Surrogate-model predictions

With surrogate r2SCAN+rVV10, we obtain for the Gd<sub>2</sub>BiO<sub>2</sub> (001) [I4/mmm]/ThN (100) [Fm-3m] interface a W<sub>sep</sub> of 1.88 J/m².